Surrogate-model predictions

| crystal | method | remark | work of separation [J/m²] |
|---|---|---|---|
| R-3m PdCoO2(01-12) on Fm-3m Ag(110) | ML-r2SCAN+rVV10 | - | 1.5 |
| cubic Co (100)/rhombohedral NaInS2 (10-14) interface | ML-r2SCAN+rVV10 | this method failed a lab check: work of separation | 1.7 |
| Sn(100) on Ta2C(0001) (anti-CdI2 structure) | ML-r2SCAN+rVV10 | this method has passed no lab check, and failed one on pairs that react | 3.2 |
| Pn-3m SiC2N4(100) on I-42d AgInTe2(001) | ML-r2SCAN+rVV10 | - | 1.5 |